| formula | space group | functional | result |
|---|---|---|---|
| Sc11La5O24 | C2, #5 | ML-HSE06 hybrid DFT | high-frequency relative permittivity 4.07 |
| Na3BeAlGe2O8 | P21212, #18 | ML-r2SCAN meta-GGA | electronic part of the relative permittivity at the r²SCAN level 2.61 |
| LaHg7Pd8F41 | C2/c | ML-HSE06 hybrid DFT | high-frequency relative permittivity 3.21 |
| NaLi2As | Fm-3m, #225 | ML-HSE06 hybrid DFT | high-frequency relative permittivity 6.78 |
| Cs2LiAlAs2 | Pm | ML-r2SCAN meta-GGA | high-frequency relative permittivity 6.50 |
| Ca4P2S | I-42d, #122 | ML-HSE06 hybrid DFT | high-frequency relative permittivity 6.62 |
| Rb3SmSb2 | Ia-3, #206 | ML-r2SCAN meta-GGA | electronic part of the relative permittivity at the r²SCAN level 5.23 |
| AgAsF6 | P-31c, #163 | ML-r2SCAN meta-GGA | high-frequency relative permittivity 2.22 |
| BaAg2GeSeS3 | P1, #1 | ML-r2SCAN and r2SCAN+rVV10 | high-frequency relative permittivity 6.24 |
| SrMn3O4 | P3121, #152 | ML-HSE06, on the structure from r2SCAN+U | HSE06 electronic dielectric constant 3.95 |
| Mg3HfTi2N6 | P31m, #157 | ML-r2SCANh | high-frequency relative permittivity 7.84 |
| KGaH3BP2O10 | C2/c | ML-HSE06 hybrid DFT | high-frequency relative permittivity 2.46 |